Estimated by a model fitted to DFT

hexagonal TaB₂(101̄2) with a tetragonal Hf₃Ge₂(110) overlayer; surrogate r²SCAN+rVV10; work of separation: 4.14 J/m²
Pm-3m HfRu(100) on P42/mnm MgF2(100); surrogate r²SCAN+rVV10 (remark: this method failed a lab check: work of separation); work of separation: 1.04 J/m²
cubic LaPb₃(100) with a Chevrel-phase Mo₃Te₄(101̄1) overlayer; surrogate r²SCAN+rVV10; work of separation: 1.35 J/m²
cubic BaTe(100) with a hexagonal Zn(0001) overlayer; surrogate r²SCAN+rVV10 (remark: this method failed a lab check: work of separation); work of separation: 0.66 J/m²
cubic SrO(100) with a cubic BaSnO₃(100) overlayer; surrogate r²SCAN+rVV10; work of separation: 1.23 J/m²
P-4m2 AlInP2(112) [zincblende (110)] on Pnma NaMgF3(010); surrogate r²SCAN+rVV10; work of separation: 0.53 J/m²
tetragonal FePd(001) with an orthorhombic PtSi(100) overlayer; surrogate r²SCAN+rVV10; work of separation: 4.04 J/m²
tetragonal FeGa₃(111) with a cubic TmAu(111) overlayer; surrogate r²SCAN+rVV10 (remark: this method failed a lab check: work of separation); work of separation: 2.65 J/m²
trigonal SnS₂(0001) with a matlockite-type CaHBr(001) overlayer; surrogate r²SCAN+rVV10; work of separation: 0.2 J/m²
orthorhombic ScAlO₃(110) with a hexagonal AlN(101̄0) overlayer; surrogate r²SCAN+rVV10; work of separation: 2.79 J/m²
hexagonal Be(0001) with an orthorhombic ZrPtGe(001) overlayer; surrogate r²SCAN+rVV10; work of separation: 3.21 J/m²
cubic SiGe(110) with a cubic HfRu(111) overlayer; surrogate r²SCAN+rVV10 (remark: this method failed a lab check: work of separation); work of separation: 3.85 J/m²
cubic CsPbBr₃(110) with a cubic SrF₂(110) overlayer; surrogate r²SCAN+rVV10; work of separation: 0.38 J/m²
R-3m As(0001) on Fm-3m K2PdCl6(111); surrogate r²SCAN+rVV10 (remark: this method failed a lab check: work of separation); work of separation: 0.35 J/m²
Ta₂O₅(100) (B-type pentoxide structure)/Tl(0001) interface; surrogate r²SCAN+rVV10 (remark: this method failed a lab check: a work of adhesion's change between two substrates); work of separation: 0.51 J/m²
TaN-terminated TaN(112̄1) (ε-TaN structure)/Ca(111) interface; surrogate r²SCAN+rVV10 (remark: this method has passed no lab check, and failed one on pairs that react); work of separation: 2.22 J/m²
trigonal CaZn₂As₂(0001) with a cubic GeTe(111) overlayer; surrogate r²SCAN+rVV10; work of separation: 0.61 J/m²
ReO₃(110) (rhenium trioxide structure)/NiAl(110) interface; surrogate r²SCAN+rVV10 (remark: this method has passed no lab check, and failed one on pairs that react); work of separation: 1.22 J/m²
B-terminated ScB₂(0001) (aluminium diboride structure)/Y(0001) interface; surrogate r²SCAN+rVV10 (remark: this method has passed no lab check, and failed one on pairs that react); work of separation: 5.26 J/m²
hexagonal Y₅Ge₃(101̄0) with a body-centered cubic Na(100) overlayer; surrogate r²SCAN+rVV10; work of separation: 0.83 J/m²
Fddd TiSi2(111) on Fm-3m AgCl(100); surrogate r²SCAN+rVV10 (remark: this method failed a lab check: work of separation); work of separation: 0.9 J/m²
Cmc21 WP2(010) on Pm-3m AuZn(100); surrogate r²SCAN+rVV10; work of separation: 1.98 J/m²
cubic CsPbBr₃(110) with a half-Heusler ZrCoBi(110) overlayer; surrogate r²SCAN+rVV10; work of separation: 0.99 J/m²
orthorhombic MoO₃(100) with an orthorhombic Pd₃S(001) overlayer; surrogate r²SCAN+rVV10 (remark: this method failed a lab check: work of separation); work of separation: 0.98 J/m²
tetragonal MoO₂(101) with a face-centered cubic Pt(100) overlayer; surrogate r²SCAN+rVV10; work of separation: 2.57 J/m²
TiO₂(110) [P4₂/mnm] with a trigonal TiS₂(0001) overlayer; surrogate r²SCAN+rVV10; work of separation: 0.26 J/m²
tetragonal AgGaSe₂(101) with a cubic SrTl(110) overlayer; surrogate r²SCAN+rVV10 (remark: this method failed a lab check: work of separation); work of separation: 1.32 J/m²
cubic Ge(100) with a cubic FeNi₃(100) overlayer; surrogate r²SCAN+rVV10 (remark: this method failed a lab check: work of separation); work of separation: 3.02 J/m²
tetragonal CaMoO₄(001) with a face-centered cubic Pb(100) overlayer; surrogate r²SCAN+rVV10 (remark: this method failed a lab check: work of separation); work of separation: 0.37 J/m²
trigonal Sm₂O₂S(0001) with a tetragonal LuPO₄(100) overlayer; surrogate r²SCAN+rVV10; work of separation: 1.33 J/m²
monoclinic LuTaO₄(010) with a hexagonal Be(0001) overlayer; surrogate r²SCAN+rVV10 (remark: this method failed a lab check: work of separation); work of separation: 0.56 J/m²
cubic antiperovskite Sr₃BiN(100) with a hexagonal HfB₂(112̄0) overlayer; surrogate r²SCAN+rVV10 (remark: this method failed a lab check: work of separation); work of separation: 2.17 J/m²